| Formula | Space group | Theory | Spin-splitting coefficient αCB [eV Å] |
|---|---|---|---|
| C₂₄H₁₆Be₂N₁₈ | P1̄ | ML-r²SCAN + SOC | 0.0000 |